At the ML-DFT (r2SCAN) level, Ta3ZrO [Cmcm] shows a Poisson ratio of 0.314. At the ML-DFT (r2SCAN) level, W₂Rh₅In [No. 38] shows a Poisson ratio of 0.313. According to ML-DFT (r2SCAN), La₂YNiAg₃Pt₂ [No. 164] has a Poisson ratio of 0.364. According to ML-DFT (r2SCAN), Ba₂GaRuO₆ [No. 2] has a Poisson ratio of 0.297.